Rough figures, taken from calculations and perturbed at random

| Formula | System | Theory | Remark | Result |
|---|---|---|---|---|
| zinc-blende SiGe | complex of a single Sn atom replacing Ge and interstitial H at nearest-neighbour separation, an ordered alloy | approximate HSE06 | Sn_Ge–H_i(+1) can rearrange into a lower defect; Sn_Ge(0) can rearrange into a lower defect | binding energy evaluated at the valence band's top 0.01 eV |
| cuprite (Cu2O) | substitutional N on the O sublattice paired with N replacing an O atom | approximate HSE06 | - | fixed-charge binding energy (q = 0) 0.05 eV |